# Values estimated by a neural network for materials that may not exist (not simulated directly)

Mg2Ni9Te (P4/mmm) by ML-DFT (r2SCAN) -> Drude plasma frequency 2.83 eV
ZrAl13Zn4Ga3 (P-6m2) by ML-DFT (r2SCAN) -> Drude plasma frequency 5.88 eV
ThAgGeAu (R3) by ML-DFT (r2SCAN) -> Drude plasma frequency 2.13 eV
Cu2Mo3Te4 (P-1) by ML-DFT (r2SCAN) -> Drude plasma frequency 1.10 eV
NiAl2Si (Pnma) by ML-DFT (r2SCAN) -> Drude plasma frequency 4.34 eV
Ga16Al12Si (Cm) by ML-DFT (r2SCAN) -> Drude plasma frequency 6.41 eV
Ni3In2Au (P-6m2) by ML-DFT (r2SCAN) -> Drude plasma frequency calculated with r2SCAN 4.82 eV
TaRhP (Pnma) by ML-DFT (r2SCAN) -> Drude plasma frequency 2.77 eV
ThGeS (I4/mmm) by ML-DFT (r2SCAN) -> Drude plasma frequency 3.95 eV
Mg2Zn6Ga (P4_2/mnm) by ML-DFT (r2SCAN) -> Drude plasma frequency 6.87 eV
Sr4Ba3Au2 (R3) by ML-DFT (r2SCAN) -> Drude plasma frequency 1.46 eV
PtAg6Au5 (Immm) by ML-DFT (r2SCAN) -> Drude plasma frequency 6.96 eV
Ti2PtP (Cmcm) by ML-r²SCAN, from the Fermi surface -> average plasma frequency 3.25 eV
Al2Co2GeSiC (Cm) by ML-DFT (r2SCAN) -> Drude plasma frequency 3.41 eV
LaNb2Cu2Si2Ni17 (R-3m) by ML-DFT (r2SCAN) -> Drude plasma frequency 2.26 eV
WPdAu (P4/nmm) by ML-DFT (r2SCAN) -> Drude plasma frequency 5.67 eV
Y8CH3S3 (R-3m) by ML-DFT (r2SCAN) -> Drude plasma frequency 2.41 eV
YPd2Al2 (P4/nmm) by ML-DFT (r2SCAN) -> Drude plasma frequency 4.91 eV
CoSnSi2 (Pmmn) by ML-DFT (r2SCAN) -> Drude plasma frequency 4.61 eV
Ca8La2Sn4BiRh4 (Imm2) by ML-DFT (r2SCAN) -> Drude plasma frequency 2.06 eV
MgSn3 (P4mm) by ML-DFT (r2SCAN) -> Drude plasma frequency 7.04 eV
Er2GaNi8Rh4 (P4/mbm) by ML-DFT (r2SCAN) -> Drude plasma frequency 3.25 eV
Ti4SiC2S (P-6m2) by ML-DFT (r2SCAN) -> Drude plasma frequency 3.59 eV
SrCaZn3 (Cmcm) by ML-DFT (r2SCAN) -> Drude plasma frequency 4.54 eV